Surrogate-model predictions

{"formula": "beta-Ga2O3", "case": "substitutional Cu impurity at the Ga site complexed with a substitutional Mg impurity at the Ga site", "xc": "surrogate HSE06", "remark": "shallow levels aren't counted", "(2-/-) CTL below the CBM [eV]": 2.06}
{"formula": "zinc-blende ZnS", "sg": "F-43m", "case": "B on Zn's site next to I on S's site", "xc": "surrogate HSE06", "remark": "shallow levels aren't counted", "(0/2+) CTL above the VBM [eV]": 2.46}
{"formula": "alpha-GaN", "case": "nitrogen divacancy", "xc": "ML-HSE06", "remark": "shallow levels aren't counted", "(+/2+) CTL above the VBM [eV]": 2.4}
{"formula": "hexagonal La2O3", "sg": "P-3m1", "case": "H interstitial defect complexed with a N interstitial defect", "xc": "ML-predicted HSE06", "complex binding energy (energy released on pairing) for (H_i–N_i)[3+] formed from H_i[+] + N_i[2+] [eV]": -0.01}